Machine-learning estimates, not calculations

Pm-3m ZrIr3(111) on R-3 MgPdF6(01-12)
functional: ML-predicted r2SCAN+rVV10
remark: this method failed a lab check: work of separation
work of separation W_sep: 3.02 J/m2

cubic LaMg₃(100) with a cubic HfB₁₂(100) overlayer
functional: ML-predicted r2SCAN+rVV10
work of separation W_sep: 3.21 J/m2

P-3m1 Ta2C(01-11) on P63/mmc TaS2(0001)
functional: ML-predicted r2SCAN+rVV10
work of separation W_sep: 2.22 J/m2

cubic Cu(100) with a hexagonal Zr₅Ge₃(0001) overlayer
functional: ML-predicted r2SCAN+rVV10
work of separation W_sep: 3.05 J/m2

Cmc21 Ge2ON2(100) on P3121 AlPO4(0001)
functional: ML-predicted r2SCAN+rVV10
work of separation W_sep: 2.04 J/m2

orthorhombic W₂C(101) with a tetragonal ZrS(001) overlayer
functional: ML-predicted r2SCAN+rVV10
work of separation W_sep: 2.54 J/m2

cubic Cs₂TeBr₆(111) with a hexagonal Pt₂B(0001) overlayer
functional: ML-predicted r2SCAN+rVV10
remark: this method failed a lab check: work of separation
work of separation W_sep: 0.6 J/m2

tetragonal BaZrN₂(001) with a cubic LaSb(100) overlayer
functional: ML-predicted r2SCAN+rVV10
remark: this method failed a lab check: work of separation
work of separation W_sep: 0.61 J/m2

Pm-3m TbMg(100) on P-3m1 NiTe2(0001)
functional: ML-predicted r2SCAN+rVV10
work of separation W_sep: 2.71 J/m2

rhombohedral SbI₃(0001) with an orthorhombic IrSi(010) overlayer
functional: ML-predicted r2SCAN+rVV10
remark: this method failed a lab check: work of separation
work of separation W_sep: 0.59 J/m2

tetragonal BaHfN₂(001) with a cubic LaSb(100) overlayer
functional: ML-predicted r2SCAN+rVV10
remark: this method failed a lab check: work of separation
work of separation W_sep: 0.59 J/m2

hexagonal Ti₃SiC₂(0001) with a cubic Nb(110) overlayer
functional: ML-predicted r2SCAN+rVV10
work of separation W_sep: 4.8 J/m2

hexagonal NbGe₂(101̄1) with a hexagonal YCu₅(101̄0) overlayer
functional: ML-predicted r2SCAN+rVV10
work of separation W_sep: 2.63 J/m2

cubic Ac(111) with a cubic Au(110) overlayer
functional: ML-predicted r2SCAN+rVV10
work of separation W_sep: 3.17 J/m2

tetragonal CuGaSe₂(110) with a rhombohedral NaErS₂(101̄4) overlayer
functional: ML-predicted r2SCAN+rVV10
work of separation W_sep: 0.56 J/m2

hexagonal NbN(101̄0) with an orthorhombic Cr₃C₂(100) overlayer
functional: ML-predicted r2SCAN+rVV10
work of separation W_sep: 3.88 J/m2